Surrogate-model predictions

* film of Ba$_2$ZnN$_2$(101) on RbYS$_2$(11-20): ML-predicted r2SCAN+rVV10 work per unit area to separate the interface into two free surfaces 1.08 J/m²
* film of Ta$_2$B(211) on LiCl(100): ML-predicted r2SCAN+rVV10 (remark: this method failed a lab check: work of separation) work per unit area to separate the interface into two free surfaces 0.6 J/m²
* film of MoB(001) on TiSe$_2$(0001): ML-predicted r2SCAN+rVV10 work per unit area to separate the interface into two free surfaces 1.18 J/m²
* film of HoHg(100) on HfS$_2$(0001): ML-predicted r2SCAN+rVV10 (remark: this method failed a lab check: work of separation) work per unit area to separate the interface into two free surfaces 2.16 J/m²
* R-3m RbDyO2(10-11) on P-3m1 SnSe2(0001): ML-predicted r2SCAN+rVV10 work per unit area to separate the interface into two free surfaces 0.4 J/m²
* film of PbS(100) on BaHBr(001): ML-predicted r2SCAN+rVV10 work per unit area to separate the interface into two free surfaces 0.22 J/m²
* film of Ta$_2$GaC(0001) on Sb$_2$Te$_3$(0001): ML-predicted r2SCAN+rVV10 (remark: this method failed a lab check: work of separation) work per unit area to separate the interface into two free surfaces 2.26 J/m²
* film of Ca$_3$SiO(100) on Na$_2$Se(110): ML-predicted r2SCAN+rVV10 work per unit area to separate the interface into two free surfaces 0.77 J/m²
* film of Cr(110) on C-terminated antiperovskite-structured Ti$_3$AlC(111): ML-predicted r2SCAN+rVV10 (remark: this method has passed no lab check, and failed one on pairs that react) reversible work per unit area to separate the interface into two free surfaces 4.72 J/m²
* film of NiMnSb(111) on LaMg$_2$(111): ML-predicted r2SCAN+rVV10 work per unit area to separate the interface into two free surfaces 2.25 J/m²
* film of Ta$_2$C(0001) on InP(111)B: ML-predicted r2SCAN+rVV10 (remark: this method failed a lab check: work of separation) work per unit area to separate the interface into two free surfaces 3.64 J/m²
* film of Ag(110) on Ca$_2$Al$_2$O$_5$(010): ML-predicted r2SCAN+rVV10 (remark: this method failed a lab check: work of separation) work per unit area to separate the interface into two free surfaces 1.02 J/m²
* film of Pd$_{20}$Te$_7$(11-20) on ScPt$_3$(100): ML-predicted r2SCAN+rVV10 work per unit area to separate the interface into two free surfaces 3.07 J/m²
* film of SrSn(010) on Cs$_2$O(0001): ML-predicted r2SCAN+rVV10 (remark: this method failed a lab check: work of separation) work per unit area to separate the interface into two free surfaces 0.2 J/m²
* film of Ta$_2$AlC(0001) on Pd$_7$Se$_2$(10-1): ML-predicted r2SCAN+rVV10 work per unit area to separate the interface into two free surfaces 4.67 J/m²
* film of ZrB$_2$(10-11) on TiTc(110): ML-predicted r2SCAN+rVV10 work per unit area to separate the interface into two free surfaces 4.64 J/m²